Approximate values from a learned model (not simulated directly)

Calculations on hexagonal CrSb(10-10) on a hexagonal LaGa2(10-12) substrate with ML-r2SCAN+rVV10 (remark: this method failed a lab check) yield a work of separation of 1.87 J/m².
Calculations on Mg6B2Mo3O18 (Cmcm) with ML-r2SCAN+rVV10 yield a shear modulus of 59 GPa.
With ML-r2SCAN+rVV10, we obtain for N(HF2)F4 (P3m1) an electron effective mass of 4.0 m_e.
Calculations on Si incorporated on the B sublattice in Cu2AlBSe4 (I-4) (under the most favorable growth conditions for the defect) with ML-r2SCAN with HSE06 band edges (remark: further charges may be stable) yield a formation energy with Fermi level in mid gap of 1.49 eV.
With ML-r2SCAN+rVV10, we obtain for a (10-10)-oriented surface of Lu3Th3Te4Ir2 (P-3) a work function of 3.69 eV.
With ML-r2SCAN, we obtain for LiAlSi2N4 (Pc) a shear modulus of 131 GPa.
With ML-r2SCAN+rVV10 with HSE06 band edges, we obtain for cubic SrZrO3(100) on a cubic RbCl(100) substrate a valence offset (film less substrate) of 1.26 eV.
With ML-r2SCAN+rVV10, we obtain for a (001)-oriented surface of CdSnSbP (I2_12_12_1) an ionization potential of 4.95 eV.
Calculations on a-Fe-N (22 at.% N, balance Fe) with ML-r2SCAN (remark: a learned potential made the glass; the modulus is about 15% above a fully relaxed glass's) yield a Young's modulus of 153 GPa.
Calculations on Ba7Ti2P4O21 (R-3m) with ML-r2SCAN (remark: without LO-TO splitting) yield a highest zone-center phonon of 1053 cm-1.
Calculations on MnS (manganese sulfide) (P6_3/mmc) with ML-r2SCAN yield a mean linear thermal expansion at 300 K of 15.1 ppm/K.
With ML-r2SCAN, we obtain for amorphous titanium silicon aluminum oxide (Si/(Ti+Si+Al) = 0.26, Al/(Ti+Si+Al) = 0.23) (remark: a learned potential made the glass) a formation energy of -2.98 eV/atom.
With ML-r2SCAN, we obtain for Bi3AsO7 (C222_1) a shear modulus of 59 GPa.
Calculations on the (310) surface of V2InGe2 (P4/mbm) with ML-r2SCAN yield a work function of 4.32 eV.
With ML-r2SCAN with HSE06 band edges, we obtain for the PdGa5/GaN(000-1) contact (remark: this method failed a lab check) an electron barrier of 1.11 eV.
With ML-r2SCAN, we obtain for YMg7 (I4/mmm) an estimated band gap of 0.00 eV.